A fitted model's guesses for materials that may not exist (not calculations).

Formula & Symmetry & System & Theory & Remark & Donor level (0/+) above E$_v$ [eV] \\
\hline
H$_4$Rb$_2$Zn & Pnma, No. 62 & Cu at the Zn position ($\mathrm{Cu_{Zn}}$) & ML-DD-RSH-CAM & further charges may be stable & 3.48 \\